Estimates, from a fitted model

Columns: ML-estimated band gap [eV]; ML-estimated static dielectric constant; ML-estimated linear thermal expansion coefficient [ppm/°C]
P1 Li6CuB3.75Fe0.25O10 2.94 7.0 14.2
TlYSe$_{2}$ 1.54 23 15.7
LuFe$_{0.92}$Mn$_{0.08}$O$_{3}$ 1.87 25 9.1
Ba$_{2}$AlBiSe$_{5}$ 1.87 21 14.2
Ca$_{0.6}$Co$_{0.4}$H$_{2}$O$_{2}$ 3.57 11 17.0
Mn$_{0.94}$Sn$_{0.06}$Te 1.52 23 11.7
CaCd$_{2}$La$_{2}$Sb$_{4}$ 0.27 27 14.5
EuAl$_{2}$Se$_{2}$ 1.38 13 12.7
LaSe0.1S1.9 2.36 17 14.0
KSrP$_{0.95}$As$_{0.05}$S$_{4}$ 3.70 9 23.2
K$_{2}$HgS$_{2}$ 2.85 7.8 27.4
Li0.02Zn0.8Si1.2In0.98N3 3.14 10 4.8
K$_{2}$ZnGe$_{3}$Te$_{8}$ 1.10 12 22.2
K$_{3}$Mn$_{6}$IO$_{10}$ 2.54 12 16.6
Cu$_{2}$MnB$_{0.03}$Ge$_{0.97}$S$_{4}$ 2.24 10 8.3
InCuSe$_{0.2}$S$_{1.8}$ 1.37 11 8.9
Lu$_{2}$Pt$_{2}$O$_{7}$ 2.03 14 6.9
Cu$_{6}$Mg$_{3}$Sn$_{3}$Se$_{4}$S$_{8}$ 1.52 10 8.9
CsLiSe 3.23 9 31.3
K$_{4}$Ta$_{2}$Te$_{11}$ 1.12 12 29.6
YbScO3 4.30 23 8.3
Sr$_{3}$RhS$_{4}$Br 1.73 11 15.7
HfCuN$_{2}$ 1.54 26 6.8
SnV$_{2}$S$_{7}$ 0.88 14 15.0
Zn0.2Mg1.8Si 0.83 21 13.2
Al$_{0.45}$Cd$_{0.55}$Sb$_{0.51}$Te$_{0.49}$ 1.75 12 6.0
Ba1.7Mg0.3TiS4 1.98 16 15.9
Li$_{3}$PS$_{3}$ 3.63 9 24.0
Ca$_{5}$Te$_{3}$O$_{14}$ 4.21 14 10.7
Rb$_{2.8}$Gd$_{2}$Cu$_{1.2}$Se$_{5}$ 1.99 12 19.4
Sc(AgO3)3 1.71 11 13.0
KCo$_{2}$NCl$_{2}$O$_{3}$ 3.25 5.6 22.9